Machine-learning estimates, not calculations

ML-r2SCAN+rVV10 predicts that Ca(111) on top of C-terminated antiperovskite-structured Ti3AlC(001) (remark: this method has passed no lab check, and failed one on pairs that react) has a work of separation of 1.63 J/m².
ML-r2SCAN+rVV10 predicts that a film of MgSiAs2(001) on CsCl(100) has a work of separation of 0.96 J/m².
ML-r2SCAN+rVV10 gives P63/m Nb3Se4(11-20) on I-42d SiO2(001) (remark: this method failed a lab check: work of separation) a work of separation of 1.12 J/m².
ML-r2SCAN+rVV10 predicts that a film of Ti9Se2(010) on SrO2(001) (remark: this method failed a lab check: work of separation) has a work of separation of 4.83 J/m².
ML-r2SCAN+rVV10 predicts that a film of Nb3Te4(10-10) on HfPdSn(110) (remark: this method failed a lab check: work of separation) has a work of separation of 1.6 J/m².
ML-r2SCAN+rVV10 predicts that a film of RbAgO(110) on KLaS2(0001) has a work of separation of 0.4 J/m².
ML-r2SCAN+rVV10 gives a film of V3B4(001) on Sr3V2O8(01-12) (remark: this method failed a lab check: work of separation) a work of separation of 1.34 J/m².
ML-r2SCAN+rVV10 gives a film of Ti6Ge5(110) on NbAu2(10-10) a work of separation of 3.86 J/m².
ML-r2SCAN+rVV10 predicts that Pnma SrHfO3(001) on F-43m InSb(110) has a work of separation of 0.65 J/m².
ML-r2SCAN+rVV10 predicts that a film of SiTe2(0001) on TiSi2(001) [Fddd] has a work of separation of 1.22 J/m².
ML-r2SCAN+rVV10 predicts that a film of Pd(110) on LiH(100) (remark: this method failed a lab check: work of separation) has a work of separation of 1.96 J/m².
ML-r2SCAN+rVV10 gives a film of Au(111) on V3B2(100) a work of separation of 3.57 J/m².
ML-r2SCAN+rVV10 gives a film of FeCo(110) on Ti5Se4(110) a work of separation of 2.19 J/m².
ML-r2SCAN+rVV10 predicts that a film of GaF3(01-12) on LaAsTe(001) has a work of separation of 0.85 J/m².
ML-r2SCAN+rVV10 predicts that a film of KO(110) on CaF2(110) has a work of separation of 0.67 J/m².
ML-r2SCAN+rVV10 predicts that a film of V2C(010) on Pt(110) has a work of separation of 5.45 J/m².
ML-r2SCAN+rVV10 gives a film of Ta2GaC(0001) on FePd(101) a work of separation of 4.77 J/m².
ML-r2SCAN+rVV10 predicts that a film of ZrIr3(110) on Nb2Se3(10-1) has a work of separation of 2.2 J/m².
ML-r2SCAN+rVV10 predicts that a film of TiRe(110) on Al(111) has a work of separation of 4.41 J/m².
ML-r2SCAN+rVV10 gives CuAu(101) on top of Ti-terminated tetragonal perovskite-structured PbTiO3(100) (remark: this method failed a lab check: a work of adhesion's change between two substrates) a work of separation of 0.97 J/m².
ML-r2SCAN+rVV10 predicts that Fd-3m Si(100) on Pnnm FeP2(101) has a work of separation of 2.33 J/m².
ML-r2SCAN+rVV10 gives Fm-3m Na2O(110) on P42/mnm SnO2(110) a work of separation of 1.43 J/m².
ML-r2SCAN+rVV10 predicts that a film of Hf2Te(001) on TiAl3(001) has a work of separation of 2.05 J/m².
ML-r2SCAN+rVV10 gives a film of YP(100) on YSF(0001) (remark: this method failed a lab check: work of separation) a work of separation of 1.05 J/m².
ML-r2SCAN+rVV10 gives a film of Mo(100) on Ti3Al(10-10) a work of separation of 4.8 J/m².
ML-r2SCAN+rVV10 predicts that a film of Co2B(110) on LaPd3(100) has a work of separation of 3.52 J/m².
ML-r2SCAN+rVV10 gives a film of Fe(110) on MoSi2(110) a work of separation of 4.48 J/m².
ML-r2SCAN+rVV10 gives a film of Hf3Ge(110) on AlN(11-20) (remark: this method failed a lab check: work of separation) a work of separation of 3.4 J/m².
ML-r2SCAN+rVV10 predicts that a film of ZrSi(010) on Co2Si(001) has a work of separation of 3.62 J/m².
ML-r2SCAN+rVV10 gives a film of ScGe(010) on InGa3N4(010) [wurtzite (11-20)] (remark: this method failed a lab check: work of separation) a work of separation of 2.87 J/m².
ML-r2SCAN+rVV10 gives a film of BP(110) on Au2O3(010) a work of separation of 3.62 J/m².
ML-r2SCAN+rVV10 gives I4/mmm Hf3Te2(001) on Cmcm Pd3Te2(010) a work of separation of 0.71 J/m².